# ML estimates

cubic KRbZn2F6 (space group Pm-3m, cubic)
functional: ML-HSE
optical dielectric constant: 2.22

SrSnSeS (space group Pnma)
functional: ML-HSE
optical dielectric constant: 8.3

monoclinic In2BeIrO6 (space group P21/c, monoclinic)
functional: ML-PBEsol+U
optical dielectric constant: 8.2

cubic BaSrAgBi (space group F-43m, cubic)
functional: ML-r2SCAN and r2SCAN+rVV10
optical dielectric constant: 28.7

delafossite-type NdCuO2
functional: ML-r²SCAN
optical dielectric constant: 4.68

orthorhombic La2NiO4 (space group Cmce, orthorhombic)
functional: ML-PBEsol+U
optical dielectric constant: 5.48

monoclinic Na2C2O4N8·3H2O (space group C2, monoclinic)
functional: ML-r²SCAN
optical dielectric constant: 2.72

tetragonal CsBr (cesium bromide) (space group P4/nmm, tetragonal)
functional: ML-r²SCAN
optical dielectric constant calculated with r2SCAN: 2.63